Machine-learning estimates, not calculations

With surrogate HSE, we obtain for Sc_{Hf}-Nb_{Hf} in HfO₂ (hafnium oxide) (space group Pca2₁) (remark: shallow levels aren't counted) an E(+/0) - E_VBM of 0.56 eV.